Estimated by a model fitted to DFT

CdTe(100) [F-43m] covered by YPt3(100) [Pm-3m] was studied in estimated r2SCAN+rVV10 (remark: this method failed a lab check: work of separation), where its work of separation per unit area equals 2.14 J m-2.
Ca3AsN(100) [Pnma] covered by BaTiO3(11-20) [R3m] was studied in estimated r2SCAN+rVV10, where its work of separation per unit area equals 0.95 J m-2.
Within estimated r2SCAN+rVV10, Cu2GeTe3(010) [Imm2] covered by Sr3SnO(100) [Pm-3m] is found to have a work of separation per unit area of 1.64 J m-2.
MgNb2O6(010) [Pbcn] covered by Au(111) [Fm-3m] was studied in estimated r2SCAN+rVV10 (remark: this method failed a lab check: work of separation), where its work of separation per unit area equals 0.61 J m-2.
P6/mmm AlB2(0001) on Fm-3m Na2Se(110) was studied in estimated r2SCAN+rVV10 (remark: this method failed a lab check: work of separation), where its work of separation per unit area equals 0.71 J m-2.
Within estimated r2SCAN+rVV10, MoP(10-11) [P-6m2] covered by Ta3B2(110) [P4/mbm] is found to have a work of separation per unit area of 5.13 J m-2.
Ga4GeO8(001) [C2/m] covered by Ba2Nb5O9(001) [P4/mmm] was studied in estimated r2SCAN+rVV10 (remark: this method failed a lab check: work of separation), where its work of separation per unit area equals 1.48 J m-2.
Within estimated r2SCAN+rVV10, Th(111) [Fm-3m] covered by PtSi(100) [Pnma] is found to have a work of separation per unit area of 3.59 J m-2.
Within estimated r2SCAN+rVV10, GdNbO4(110) [C2/c] covered by Ti2AlC(0001) [P63/mmc] (remark: this method failed a lab check: work of separation) is found to have a work of separation per unit area of 2.29 J m-2.
Within estimated r2SCAN+rVV10, P63/mcm Zr5Al3C(10-11) on Fm-3m Ca(111) is found to have a work of separation per unit area of 1.83 J m-2.
Zr(0001) [P63/mmc] covered by K(110) [Im-3m] was studied in estimated r2SCAN+rVV10, where its work of separation per unit area equals 0.95 J m-2.
MgF2(100) [P42/mnm] covered by Na3OCl(110) [Pm-3m] was studied in estimated r2SCAN+rVV10, where its work of separation per unit area equals 0.33 J m-2.
Within estimated r2SCAN+rVV10, R-3m Bi3Se4(0001) on Pm-3m HfIr3(111) is found to have a work of separation per unit area of 2.2 J m-2.
RuAl(110) [Pm-3m] covered by MoO2(101) [P42/mnm] was studied in estimated r2SCAN+rVV10, where its work of separation per unit area equals 2.63 J m-2.
Within estimated r2SCAN+rVV10, GaAs(110) [F-43m] covered by Sm2O2Te(103) [I4/mmm] is found to have a work of separation per unit area of 0.62 J m-2.
Sb2Te(0001) [P-3m1] covered by Ni3P(110) [I-4] was studied in estimated r2SCAN+rVV10, where its work of separation per unit area equals 1.18 J m-2.
Within estimated r2SCAN+rVV10, the Mo(110)–B-terminated MgB2(0001) (aluminium diboride structure) interface (remark: this method has passed no lab check, and failed one on pairs that react) is found to have an interface separation energy of 6.21 J m-2.
ZrTe(10-11) [P-6m2] covered by Hf2Si(101) [I4/mcm] was studied in estimated r2SCAN+rVV10, where its work of separation per unit area equals 2.65 J m-2.
Mg(10-11) [P63/mmc] covered by Sn(110) [I41/amd] was studied in estimated r2SCAN+rVV10, where its work of separation per unit area equals 1.42 J m-2.
Pm-3m TiTc(100) on P42/mnm V8N(100) was studied in estimated r2SCAN+rVV10, where its work of separation per unit area equals 5.85 J m-2.
Rh(110) [Fm-3m] covered by TiC(100) [Fm-3m] was studied in estimated r2SCAN+rVV10, where its work of separation per unit area equals 3.41 J m-2.
Sm2O2Se(01-11) [P-3m1] covered by AgCuS(110) [Cmcm] was studied in estimated r2SCAN+rVV10, where its work of separation per unit area equals 0.6 J m-2.
Within estimated r2SCAN+rVV10, YZn(100) [Pm-3m] covered by Ni(110) [Fm-3m] is found to have a work of separation per unit area of 4.4 J m-2.
Pm-3n Mo3Ge(100) on Fm-3m PbSe(100) was studied in estimated r2SCAN+rVV10 (remark: this method failed a lab check: work of separation), where its work of separation per unit area equals 1.88 J m-2.